Surrogate-model predictions

{"compound": "InGaZnO₄ (IGZO)", "space_group": "P2/m, no. 10", "system": "complex formed by tantalum at the gallium position and niobium at the gallium position (Ta_Ga–Nb_Ga), ordered mixed crystal", "method": "surrogate DFT-HSE06", "remark": "shallow levels aren't counted", "transition level above valence band (+4/+2) [eV]": 2.82}
{"compound": "hafnon (hafnium silicate)", "system": "complex formed by an interstitial cobalt atom and the silicon vacancy (Coᵢ–V_Si)", "method": "ML-DFT-HSE06", "remark": "shallow levels aren't counted", "transition level above valence band (-2/-3) [eV]": 4.46}